compound; symmetry; system; method; remark; result
1T-TaS2/1L-SnS; -; -; ML-r2SCAN+rVV10 with HSE06 band edges; this method failed a lab check; Schottky barrier height for electrons 1.80 eV
Gd3InO6; Ia-3; -; ML-HSE06; -; predicted electronic band gap 3.55 eV
Zr8Sn2Ge6Te7S; P-42m; -; ML-r2SCAN; -; modulus of elasticity in shear 50 GPa
ordered InSb0.5As0.5; P-4m2; Vac_{Sb} (q = 0) center, in the antimony-rich limit; ML-r2SCAN+rVV10; -; defect formation enthalpy ΔH_f 2.28 eV